# Predictions of a model fitted to DFT (not calculations)

ML-HSE06 + spin-orbit coupling gives the junction between AlxGa1−xAs (x = 0.1875) and InxAl1−xAs (x = 0.75), coherently strained to (001)-oriented InAs0.25P0.75 a predicted band gap Eg of the first layer of 0.73 eV. ML-HSE06 + spin-orbit coupling predicts that the junction between InP and Al0.9375Ga0.0625As0.4375Sb0.5625, coherently strained to (001)-oriented InP has a predicted band gap Eg of the first layer of 1.38 eV. ML-HSE06 + spin-orbit coupling predicts that the junction between AlAs and GaAs1−xPx (x = 0.375), coherently strained to (110)-oriented GaP0.375Sb0.625 has a predicted band gap Eg of the first layer of 1.80 eV. ML-HSE06 + spin-orbit coupling gives the junction between InxGa1−xAs (x = 0.125) and InxAl1−xP (x = 0.625), coherently strained to (001)-oriented Si0.5Ge0.5 a predicted band gap Eg of the first layer of 1.06 eV. ML-HSE06 + spin-orbit coupling predicts that In0.375Ga0.625As0.0625Sb0.9375/AlAs on In0.75Al0.25P(001) has a predicted band gap Eg of the first layer of 0.291 eV. ML-HSE06 + spin-orbit coupling predicts that GaAs0.8125P0.1875/Hg0.5625Zn0.125Mg0.3125S0.875Se0.125 on GaAs(001) has a predicted band gap Eg of the first layer of 1.49 eV. ML-HSE06 + spin-orbit coupling gives the junction between AlAs1−xPx (x = 0.4375) and InxGa1−xP (x = 0.375), coherently strained to (001)-oriented In0.25Al0.75As a predicted band gap Eg of the first layer of 1.71 eV. ML-HSE06 + spin-orbit coupling gives the junction between GaSb and MgSe1−xTex (x = 0.25), coherently strained to (001)-oriented AlSb a predicted band gap Eg of the first layer of 0.474 eV.